Learned estimates of DFT results for possibly hypothetical materials (not calculations)

With an ML model of the study of a defect (r2SCAN, against HSE06's band edges), we obtain for the point defect Cr_{Cu} in Cu1 Hf1 Na1 S3 (space group Cmcm, no. 63) (remark: further charges may be stable) a defect formation energy E_f (EF at midgap, most favorable chemical potentials) of 1.07 eV.
Calculations on interstitial O in Zn2ZrO4 (space group P4322) (in the growth that favours it most) with ML-r2SCAN with HSE06 band edges (remark: further charges may be stable) yield a defect formation energy at mid-gap of 2.46 eV.
With an ML model of the study of a defect (r2SCAN, against HSE06's band edges), we obtain for aluminum-site vanadium in Rh2O3(II)-type Al₂O₃ (remark: further charges may be stable) a defect formation energy E_f (EF at midgap, most favorable chemical potentials) of 0.92 eV.
With an ML model of the study of a defect (r2SCAN+rVV10, against HSE06's band edges), we obtain for the point defect Beᵢ in Cd3 Hg1 S4 (space group P4̄3m, no. 215) (remark: further charges may be stable) a defect formation energy E_f (EF at midgap, most favorable chemical potentials) of 1.15 eV.
With ML-r2SCAN with HSE06 band edges, we obtain for the point defect Seᵢ in K1 Na1 Se3 Zr1 (space group Cmcm, no. 63) (at the chemical potential limit most favorable to the defect) (remark: further charges may be stable) a defect formation energy at mid-gap of 0.86 eV.
With ML-r2SCAN with HSE06 band edges, we obtain for the point defect C_{O} in Ge1 O2 (space group P4₂/mnm, no. 136) (at the chemical potential limit most favorable to the defect) (remark: further charges may be stable) a defect formation energy at mid-gap of 4.84 eV.
With ML-r2SCAN with HSE06 band edges, we obtain for the point defect Ba_{Ca} in Ca1 O3 Si1 (space group P1̄, no. 2) (at the chemical potential limit most favorable to the defect) (remark: further charges may be stable) a defect formation energy at mid-gap of 0.87 eV.
With ML-r2SCAN with HSE06 band edges, we obtain for the point defect Vac_{C} in C₁₈H₁₈Br₂N₂O₂ (space group P1̄, no. 2) (at the chemical potential limit most favorable to the defect) (remark: further charges may be stable) a defect formation energy at mid-gap of 0.49 eV.
With ML-r2SCAN with HSE06 band edges, we obtain for the point defect Vac_{O} in Ba1 K1 O9 P3 (space group P2₁2₁2₁, no. 19) (at the chemical potential limit most favorable to the defect) (remark: further charges may be stable) a defect formation energy at mid-gap of 1.04 eV.
Calculations on the point defect Vac_{Mg} in Ca3 Mg1 O4 (space group P4̄3m, no. 215) (at the chemical potential limit most favorable to the defect) with ML-r2SCAN with HSE06 band edges (remark: further charges may be stable) yield a defect formation energy at mid-gap of 2.90 eV.
Calculations on F on O's site in ScVO2(SeO3)2 (space group P21/c) (in the growth that favours it most) with ML-r2SCAN with HSE06 band edges (remark: further charges may be stable) yield a defect formation energy at mid-gap of 0.73 eV.
With an ML model of the study of a defect (r2SCAN, against HSE06's band edges), we obtain for interstitial H in K9Rb6Ir5Rh10Se30 (space group C2/m) (remark: further charges may be stable) a defect formation energy E_f (EF at midgap, most favorable chemical potentials) of 1.36 eV.
Calculations on the point defect N_{O} in O4 Si1 Zn2 (space group Pnma, no. 62) with an ML model of the study of a defect (r2SCAN, against HSE06's band edges) (remark: further charges may be stable) yield a defect formation energy E_f (EF at midgap, most favorable chemical potentials) of 2.36 eV.
With ML-r2SCAN with HSE06 band edges, we obtain for the point defect Vac_{P} in Al2 In1 P3 (space group Cc, no. 9) (at the chemical potential limit most favorable to the defect) (remark: further charges may be stable) a defect formation energy at mid-gap of 2.65 eV.
Calculations on the point defect Hᵢ in Be4 Po1 Se3 (space group R3m, no. 160) with an ML model of the study of a defect (r2SCAN+rVV10, against HSE06's band edges) (remark: further charges may be stable) yield a defect formation energy E_f (EF at midgap, most favorable chemical potentials) of 1.38 eV.
With ML-r2SCAN with HSE06 band edges, we obtain for the point defect Cl_{S} in Ca1 Cu2 S2 (space group P3̄m1, no. 164) (at the chemical potential limit most favorable to the defect) (remark: further charges may be stable) a defect formation energy at mid-gap of 1.66 eV.